Surrogate-model predictions

Compound	Method	Remark	Work of separation [J/m2]
Pbam Y4C5(110) on Fm-3m Pb(100)	surrogate r2SCAN+rVV10	-	1.37
IrSi(101) with a FeSn(20-21) overlayer	surrogate r2SCAN+rVV10	-	2.45
BaCu2Se2(100) with a KPrS2(0001) overlayer	surrogate r2SCAN+rVV10	-	0.69
Cs2PbCl6(111) with a Bi3Se4(0001) overlayer	surrogate r2SCAN+rVV10	this method failed a lab check: work of separation	0.26